Estimates, from a fitted model

Columns: ML-estimated band gap E_g [eV]; ML-estimated characteristic Debye temperature [kelvin]; ML-estimated Young's modulus [GPa]
Al₀.₉Ga₀.₁As₀.₆Sb₀.₄ | 1.62 337 90
orthorhombic Sr₀.₀₆Ba₀.₉₄CeO₃ (Pnma, #62) | 4.02 366 136
cubic Ho₃Sb₄Pd₃ (I4̄3d, #220) | 0.37 250 110
RbTe2I5 | 1.52 103 15.8
CrGeTe₂.₉₁S₀.₀₉ | 0.39 200 44.5
Li1.9Cs0.1NaMnO4 | 1.91 463 81
MnGaO₃ | 1.83 553 215
Tb₃.₇Dy₀.₃TiS₄O₄ | 1.04 338 127